Crystal	Symmetry	Case	Method	Surface energy per unit area [J/m²]
Ti8CoNi3(001) surface	#70	-	ML-r2SCAN	2.20
Zn5Al7(010) surface	#25	-	ML-r2SCAN	0.87
MgSnF6(01-12) surface	#148	-	ML-r2SCAN	0.57
Fe2Au	P-3m1	(0001) surface	ML-r2SCAN	1.13
Y3Si4SbSe(001) surface	#38	-	ML-r2SCAN	0.26
Hg8Zn7PdO16(010) surface	#12	-	ML-r2SCAN	0.55
UO2(SeO3)	P21/m	(100) surface	ML-r2SCAN+D4	0.21
BaGa2Fe2CoCu5O13(001) surface	#2	-	ML-r2SCAN+U	0.95
Bi10Se3(21-31) surface	#166	-	ML-r2SCAN	0.35
Ba8AgBi5(101) surface	#82	-	ML-r2SCAN+rVV10	0.58
C14H15NO6	P-1	(001) surface	ML-r2SCAN	0.11
SiV2O4(111) surface	#227	-	ML-r2SCAN+U	2.03
Ba2NiSb6Ru8PtF2(100) surface	#107	-	ML-r2SCAN	1.05
SnAlS2	R-3m	(01-12) surface	ML-r2SCAN	0.31
Cr2GeC(10-10) surface	#194	-	ML-r2SCAN	1.58
YGaAlN3(010) surface	#9	-	ML-LDA	1.73
Mg3AlSbO7	I4mm	(107) surface	ML-r2SCAN	1.44
TiO2Si(001) surface	#65	-	ML-r2SCAN	0.74
Mn8FeSiIrRu(100) surface	#216	-	ML-r2SCAN	2.01
Zr2ZnAu3Rh2	P-4m2	(101) surface	ML-r2SCAN	1.52
Sc6CoNi2(013) surface	#71	-	ML-r2SCAN	1.44
Sc6Ir7Ga16	Fm-3m	(331) surface	ML-r2SCAN	1.42
ScRe3O12(201) surface	#15	-	ML-r2SCAN	0.24
Cu2Rh3Ga(11-20) surface	#164	-	ML-r2SCAN	1.92